Estimates for ideal, clean interfaces

ML-predicted r²SCAN+rVV10 run on P63mc CuI(11-20) on P63mc CdSe(11-20) finished: work of separation (WoS) = 0.7 J/m²
ML-predicted r²SCAN+rVV10 run on AuSn(0001)/Hf3Al3C5(0001) junction finished: work of separation (WoS) = 2.5 J/m²
ML-predicted r²SCAN+rVV10 run on AlB2-type YSi2(10-10)/NaBr(100) junction (remark: this method failed a lab check: work of separation) finished: work of separation (WoS) = 0.4 J/m²
ML-predicted r²SCAN+rVV10 run on Pt2Te3(0001)/ThSe(100) junction finished: work of separation (WoS) = 1 J/m²
ML-predicted r²SCAN+rVV10 run on YZn(100)/Ti2O3(0001) junction finished: work of separation (WoS) = 2.4 J/m²
ML-predicted r²SCAN+rVV10 run on ThOTe(001)/LiCoO2(10-14) junction finished: work of separation (WoS) = 0.5 J/m²
ML-predicted r²SCAN+rVV10 run on CuAl2(110)/YGe(010) junction finished: work of separation (WoS) = 2.2 J/m²
ML-predicted r²SCAN+rVV10 run on NbO(110)/CaPtO3(110) junction (remark: this method failed a lab check: work of separation) finished: work of separation (WoS) = 3.9 J/m²
ML-predicted r²SCAN+rVV10 run on I4mm Pb2ZrTiO6(110) [perovskite (100)] on Fd-3m MgAl2O4(100) finished: work of separation (WoS) = 2.4 J/m²
ML-predicted r²SCAN+rVV10 run on Mo(111)/Cr(100) junction finished: work of separation (WoS) = 4 J/m²
ML-predicted r²SCAN+rVV10 run on PaIr3(100)/rhombohedral MoS2(0001) junction (remark: this method failed a lab check: work of separation) finished: work of separation (WoS) = 1.6 J/m²
ML-predicted r²SCAN+rVV10 run on R-3m NaInS2(10-14) on I4/mmm SrO2(001) finished: work of separation (WoS) = 0.4 J/m²